Approximate values from a learned model for real and hypothetical materials (not simulated directly).

an ML model of a dielectric-dependent hybrid with spin–orbit coupling run on SrHfO3/SrHf0.5Zr0.5O3 heterostructure, pseudomorphic on PbTiO3(001) (remark: this method failed a lab check) finished: valence band discontinuity ΔE_v (positive if higher in SrHfO3) = 0.06 eV
an ML model of a dielectric-dependent hybrid with spin–orbit coupling run on PbZr0.5Ti0.5O3/Sr0.5Pb0.5ZrO3 on LaGaO3(001) (remark: this method failed a lab check) finished: conduction band discontinuity ΔE_c (positive if higher in Sr0.5Pb0.5ZrO3) = 0.96 eV
ML-DFT-r2SCAN run on Ba2CuO2Cl in R-3m, at 300 K finished: κ_lat without phonon-isotope scattering = 3.7 W/(m K)
an ML model of a learned potential run on amorphous Al0.59Ti0.34Si0.07O1.705 finished: density ρ = 3.40 g cm⁻³
ML-DFT-r2SCAN run on crystalline Mo3Ni on amorphous HfO2 with 2 O/nm² between them (remark: a learned potential made the glass; this method failed a lab check) finished: effective work function of the metal on the dielectric = 4.24 eV
ML-DFT-r2SCAN run on NaNi in P4/nmm finished: heat of formation = 0.21 eV/atom
ML-DFT-r2SCAN run on double perovskite CaIrO6Sr2, (10-1) surface plane, from the bulk band edges finished: IP = 5.34 eV
ML-r²SCAN+rVV10 run on GaAs(110) (F-43m) on top of 4H SiC(10-10), lattice match 3 (remark: this method failed a lab check) finished: work of separation = 1.97 J m⁻²